Estimates for ideal, clean interfaces

formula & theory & remark & work of interfacial separation [J/m^2] \\
\hline
GaAs(110) on a CuRhO$_2$(01$\bar{1}$2) substrate & estimated r²SCAN+rVV10 & - & 1.19 \\
YH$_2$(111) on a BaMg$_2$As$_2$(0001) substrate & estimated r²SCAN+rVV10 & this method failed a lab check: work of separation & 0.8 \\
Pnnm RuAs2(101) on F-43m NbFeSb(110) & estimated r²SCAN+rVV10 & - & 2.76 \\
CoSi$_2$(111) on a CoSi(111) substrate & estimated r²SCAN+rVV10 & - & 4.73 \\
TlBr(110) on a NaInSe$_2$(10$\bar{1}$4) substrate & estimated r²SCAN+rVV10 & - & 0.41 \\
P63mc ZnO(11-20) on Cmc21 K2Se3(010) & estimated r²SCAN+rVV10 & - & 0.82 \\
Ba$_3$V$_2$O$_8$(01$\bar{1}$5) on a MgMoN$_2$(10$\bar{1}$2) substrate & estimated r²SCAN+rVV10 & - & 1.19 \\
NbB(001) on a LaSeF(0001) substrate & estimated r²SCAN+rVV10 & this method failed a lab check: work of separation & 1.52 \\
Tm(0001) on an A15 W(111) substrate & estimated r²SCAN+rVV10 & - & 4.2 \\
Fd-3m La2Zr2O7(110) on Fd-3m La2Hf2O7(110) & estimated r²SCAN+rVV10 & - & 2.36 \\
Pm-3m HfRu(110) on R-3c InF3(01-12) & estimated r²SCAN+rVV10 & this method failed a lab check: work of separation & 2.11 \\
Pt$_2$Si$_3$(0001) on a TaAs(001) substrate & estimated r²SCAN+rVV10 & - & 4.05 \\
Li$_3$TaO$_4$(001) on an InGaO$_3$(11$\bar{2}$0) substrate & estimated r²SCAN+rVV10 & - & 1.48 \\
AuSn(0001) on a BaMg$_2$As$_2$(0001) substrate & estimated r²SCAN+rVV10 & this method failed a lab check: work of separation & 1.66 \\
YAg(100) on a Ca$_2$Ta$_2$O$_7$(100) substrate & estimated r²SCAN+rVV10 & this method failed a lab check: work of separation & 2.11 \\
ZrSi$_2$(010) on an Os(10$\bar{1}$1) substrate & estimated r²SCAN+rVV10 & - & 5.71 \\
Pt$_2$Ge$_3$(100) on a Co$_2$FeAl(111) substrate & estimated r²SCAN+rVV10 & - & 3.81 \\
C2/c Cu6Sn5(110) on Pm-3m MgAg(100) & estimated r²SCAN+rVV10 & - & 1.99 \\
ZrB$_{12}$(111) on a TaC(100) substrate & estimated r²SCAN+rVV10 & - & 2.98 \\
ZrRu(110) on a ScNi$_2$(110) substrate & estimated r²SCAN+rVV10 & - & 3.9 \\
VB(010) on a CuAu$_3$(100) substrate & estimated r²SCAN+rVV10 & - & 4.05 \\
TaB$_2$(10$\bar{1}$1) on a Mo$_2$N(100) substrate & estimated r²SCAN+rVV10 & - & 3.11 \\
TiTc(110) on a Ca$_2$Si(011) substrate & estimated r²SCAN+rVV10 & this method failed a lab check: work of separation & 2.12 \\
Hf$_2$S(0001) on a K$_2$PdCl$_6$(111) substrate & estimated r²SCAN+rVV10 & this method failed a lab check: work of separation & 3.3 \\